# Predictions of a model fitted to DFT for materials that may not exist (not first-principles results)

Calculations on TiSi deposited on HfO₂ with ML-r²SCAN (remark: a learned potential made the glass) yield a work of adhesion W_ad for rigid separation of 2.34 J/m2. Calculations on crystalline NbTc deposited on Al₂O₃ with ML-r²SCAN (remark: a learned potential made the glass) yield a work of adhesion W_ad for rigid separation of 2.64 J/m2. Calculations on crystalline NiZn deposited on Al₂O₃ with ML-r²SCAN (remark: a learned potential made the glass) yield a work of adhesion W_ad for rigid separation of 0.98 J/m2. Calculations on Ni₃Sb deposited on ZrO₂, with 4.5 interfacial O atoms per nm² with ML-r²SCAN (remark: a learned potential made the glass) yield a work of adhesion W_ad for rigid separation of 2.15 J/m2. With ML-r²SCAN, we obtain for Hf₃Pd deposited on HfO₂ (remark: a learned potential made the glass) a work of adhesion W_ad for rigid separation of 3.70 J/m2. Calculations on Ni3Cr on amorphous Al2O3 with ML-r²SCAN (remark: a learned potential made the glass) yield a work of adhesion W_ad for rigid separation of 1.63 J/m2. Calculations on largely disordered SrCu deposited on Al₂O₃ with ML-r²SCAN (remark: a learned potential made the glass) yield a work of adhesion W_ad for rigid separation of 2.69 J/m2. With ML-r²SCAN, we obtain for largely disordered HfMg deposited on Al₂O₃, with 4.5 interfacial O atoms per nm² (remark: a learned potential made the glass) a work of adhesion W_ad for rigid separation of 3.11 J/m2. With ML-r²SCAN, we obtain for crystalline Ti₃Zn deposited on HfSiO₄ (remark: a learned potential made the glass) a work of adhesion W_ad for rigid separation of 3.03 J/m2. With ML-r²SCAN, we obtain for crystalline Zr₃TaC₄ deposited on HfO₂ (remark: a learned potential made the glass) a work of adhesion W_ad for rigid separation of 1.77 J/m2. With ML-r²SCAN, we obtain for Ru₃Re deposited on Al₂O₃, with 7 interfacial O atoms per nm² (remark: a learned potential made the glass) a work of adhesion W_ad for rigid separation of 1.58 J/m2. Calculations on largely disordered Al deposited on ZrO₂ with ML-r²SCAN (remark: a learned potential made the glass) yield a work of adhesion W_ad for rigid separation of 2.26 J/m2.